Properties predicted by machine learning (not first-principles results)

Calculations on Zn in dilute solid solution in body-centered cubic molybdenum with ML-r²SCAN yield a solution energy E_sol (elemental solute reference) of 0.47 eV.

Calculations on Cu in dilute solid solution in La (lanthanum) (P63/mmc) with ML-r²SCAN yield a solution energy E_sol (elemental solute reference) of 0.44 eV.